Estimates, from a fitted model

Furthermore, ZnCu₂P₂F₁₆ exhibits an ML-estimated melting point of 680 K.
Furthermore, Ti₃Pd exhibits an ML-estimated melting point of 1600 K.
Furthermore, LaSc exhibits an ML-estimated melting point of 1200 K.
Furthermore, PdPb0.752Hg0.188O2 exhibits an ML-estimated melting point of 1100 K.